Approximate values: calculated results with some random noise added.

Note that the approximate r²SCAN solute-vacancy binding energy (positive when binding is favorable) for Ti-vacancy-assisted migration of Ti-site Al in hcp Ti (P6_3/mmc, no. 194) is about 0.10 eV.
Density functional theory with approximate r²SCAN puts the solute-vacancy binding energy (positive when binding is favorable) for Ta migration by the vacancy mechanism in Ti (P63/mmc, hcp, on Ti's site, paired with a vacancy of Ti) at about 0.13 eV.
We consider Mo-vacancy-assisted migration of Mo-site In in bcc Mo (Im-3m, no. 229), for which the approximate r²SCAN solute-vacancy binding energy (positive when binding is favorable) is about 0.65 eV.
The solute-vacancy binding energy (positive when binding is favorable) obtained with approximate r²SCAN for Ta-vacancy-assisted migration of Ta-site Ni in bcc Ta (Im-3m, no. 229) is about 0.38 eV.
